Q: What does ML-r2SCAN+rVV10 give for CaIn₂SnTe₄ in #10?
A: The formation energy per atom is -0.68 eV per atom.